{"compound": "rhombohedral InSe(0001) with a hexagonal NbN(10-10) overlayer, fit 2", "method": "ML-r2SCAN+rVV10 with HSE06 band edges", "remark": "this method failed a lab check", "p-type barrier height [eV]": 0.15}
{"compound": "MgIr4Al5", "space_group": "P4/mmm, #123", "method": "ML-DFT (r2SCAN)", "N(EF) [per eV per atom]": 0.192}
{"compound": "Li3PO4", "space_group": "P-421c, #114", "method": "ML-DFT (r2SCAN)", "mh* (ab plane) [m_0]": 6.7}
{"compound": "Sc7O6N3", "space_group": "P-31m, #162", "method": "ML-r2SCAN+SOC", "r2SCAN band gap with spin-orbit coupling [eV]": 2.07}
{"compound": "film of orthorhombic Sr3Sn2O7(100) on hexagonal ZnO(0001)A", "method": "ML-r2SCAN+rVV10", "interface dipole barrier [eV]": -1.67}
{"compound": "La4MgRu2", "space_group": "P1, #1", "method": "ML-DFT (r2SCAN)", "unscreened free-electron (Drude) plasma energy [eV]": 1.43}
{"compound": "Sr2AgAu", "space_group": "Amm2, #38", "method": "ML-DFT (r2SCAN)", "bulk modulus −V(∂P/∂V) [GPa]": 35}
{"compound": "La0.28Ge0.27Ti0.23B0.22Ox glass", "method": "ML-r2SCAN with HSE06's shift", "remark": "a learned potential made the glass; this method failed a lab check", "real part of the refractive index at 633 nm": 1.927}